# Machine-learning estimates for known or invented materials

At the ML-r2SCAN+rVV10 level, a neutral Sn vacancy in Mg3Sn5S12 (space group Ia-3d) (Sn-rich) shows an E_f of 0.4 eV. At the ML-r²SCAN level, a neutral Te monovacancy in ordered In0.5Al0.5Te (space group P3m1, No. 156) (Te-rich growth conditions) shows an E_f of 2.4 eV. According to ML-r2SCAN+U, a neutral Ba monovacancy in Ba3Mn2O8 (space group R-3m, No. 166) (Ba-rich growth conditions) has an E_f of 7.9 eV. At the ML-r²SCAN level, a neutral Al monovacancy in Zr4Pt4Al3Te (space group P-43m, No. 215) (Al-rich growth conditions) shows an E_f of 3.2 eV. According to ML-r²SCAN, a neutral Pt monovacancy in InNbPt2 (space group P4/mmm, No. 123) (Pt-rich growth conditions) has an E_f of 1.9 eV. At the ML-r²SCAN level, a neutral Fe monovacancy in ZrFe2P2 (space group P-3m1, No. 164) (Fe-rich growth conditions) shows an E_f of 0.4 eV. According to ML-r²SCAN, a neutral Ta monovacancy in ScTa (space group Pm-3m, No. 221) (Ta-rich growth conditions) has an E_f of 1.6 eV. According to ML-r²SCAN, a neutral Co monovacancy in CoGe (space group P6/mmm, No. 191) (Co-rich growth conditions) has an E_f of 0.9 eV. According to ML-r²SCAN, a neutral Ti monovacancy in CuGaTi2O6 (space group C2/m, No. 12) (Ti-rich growth conditions) has an E_f of 9.2 eV. According to ML-r²SCAN, a neutral Fe monovacancy in La4FeSb2Se10 (space group Pbcm, No. 57) (Fe-rich growth conditions) has an E_f of 0.1 eV. At the ML-r²SCAN level, a neutral S monovacancy in Co17Ni3Se25S3 (space group P212121, No. 19) (S-rich growth conditions) shows an E_f of 2.5 eV. At the ML-r²SCAN level, a neutral O vacancy in Fe3O3(AsO4) (space group R3m) (O-rich) shows an E_f of 2.4 eV.